Surrogate-model predictions

When P21/m HfTe3(001) on Fm-3m ZrO2(111) is calculated with ML-predicted r2SCAN+rVV10 (remark: this method failed a lab check: work of separation), the separation work is 0.31 J/m2.
When BiGaO3 (010) on top of IrF3 (01-12) is calculated with ML-predicted r2SCAN+rVV10, the separation work is 0.77 J/m2.
When Pm-3m SmRh(111) on P63/mmc Ti(10-10) is calculated with ML-predicted r2SCAN+rVV10, the separation work is 4.18 J/m2.
When LiOH (001) on top of BaO (100) is calculated with ML-predicted r2SCAN+rVV10, the separation work is 0.66 J/m2.
We ran ML-predicted r2SCAN+rVV10 on TiIr3 (110) on top of SrPd2 (111) and found that its separation work is 2.68 J/m2.
When TbHg (100) on top of KF (100) is calculated with ML-predicted r2SCAN+rVV10 (remark: this method failed a lab check: work of separation), the separation work is 0.82 J/m2.
When ZrMo2 (111) on top of NbRh3 (111) is calculated with ML-predicted r2SCAN+rVV10, the separation work is 5.48 J/m2.
We ran ML-predicted r2SCAN+rVV10 on P63/mmc Re(0001) on Fd-3m YNi2(111) and found that its separation work is 3.65 J/m2.
When RbNdO2 (0001) on top of cubic ZnS (111)B is calculated with ML-predicted r2SCAN+rVV10, the separation work is 0.66 J/m2.
We ran ML-predicted r2SCAN+rVV10 on Ag2F (10-10) on top of TaB2 (10-11) and found that its separation work is 2 J/m2.
We ran ML-predicted r2SCAN+rVV10 on NiMnSb (111) on top of Y5Ge3 (0001) and found that its separation work is 2.44 J/m2.
We ran ML-predicted r2SCAN+rVV10 on Im-3m Mo(100) on Fm-3m RbBr(100) (remark: this method failed a lab check: work of separation) and found that its separation work is 0.45 J/m2.
When Nb3Si2 (111) on top of BiNbO4 (010) is calculated with ML-predicted r2SCAN+rVV10 (remark: this method failed a lab check: work of separation), the separation work is 1.91 J/m2.
When P6422 TaSi2(0001) on P4/mcc NbTe4(111) is calculated with ML-predicted r2SCAN+rVV10, the separation work is 1.7 J/m2.
We ran ML-predicted r2SCAN+rVV10 on Ir3Si4 (100) on top of ZnIn2Se4 (001) (remark: this method failed a lab check: work of separation) and found that its separation work is 1.45 J/m2.
We ran ML-predicted r2SCAN+rVV10 on rock salt-structured TaN (110) with a Re (0001) overlayer (remark: this method has passed no lab check, and failed one on pairs that react) and found that its ideal work of separation (W_sep) is 4.84 J/m2.